(116) Pt2Co surface (space group I4/mmm, No. 139); ML-DFT-r2SCAN; work function Φ: 5.18 eV
amorphous Si0.87Al0.13O1.07N0.58; an ML model of a learned potential; mass density (ρ): 2.62 g/cc
Cu3PSe4 (space group I-42m), N on Se's site; ML-r²SCAN with HSE06 band edges (remark: further charges may be stable); (0/-1) level relative to the valence band maximum: 0.01 eV
CsNiAsO4 (space group R-3), (21-34) surface; ML-r²SCAN+U; ionization energy: 5.20 eV
carbon subsulfide (space group Cmce, No. 64); ML-r²SCAN+rVV10; bulk modulus B: 11.1 GPa
magnesium aluminate (space group P2_1/m, No. 11), lanthanum replacing magnesium, growth conditions giving the lowest defect formation energy; ML-r²SCAN with HSE06 band edges (remark: further charges may be stable); midgap formation energy: 1.23 eV
Li7TaO6 (space group R3, No. 146), magnesium replacing lithium; ML-r²SCAN with HSE06 band edges (remark: further charges may be stable); (0/-1) level relative to the valence band maximum: 5.53 eV
Si (111) with a Co overlayer, with segregated Al; ML-DFT-r2SCAN; specific interfacial energy: 0.30 J/m^2
Li3LaTi2Nb2O12 (space group R3, No. 146); ML-DFT-r2SCAN; conduction-band effective mass: 1.87 mₑ
(10-1) Sr2SbN3 surface (space group C2/m, No. 12); an ML model of the study of adsorption in HSE06 (starting from r²SCAN's structures); adsorption energy E_ads of OH calculated with the HSE06 hybrid functional: -0.03 eV
LiY8Cu3P4O8 (space group Aem2, No. 39); ML-DFT-r2SCAN (remark: without LO-TO splitting); ω_max(Γ): 620 cm-1
amorphous ZrO2–crystalline Hf3TaC4 interface; ML-DFT-r2SCAN (remark: a learned potential made the glass; this method failed a lab check); metal gate effective work function: 4.00 eV